Estimated by a model fitted to DFT

ML-DFT-HSE06 predicts that a Na-for-In substitution complexed with a Zn-for-In substitution in CuAu-I ordered In0.5Ga0.5As (ordered alloy phase) has an Eb for (Na_In-Zn_In)^{-} formed from Na_In^{0} + Zn_In^{-} (positive means attraction) of 0.13 eV.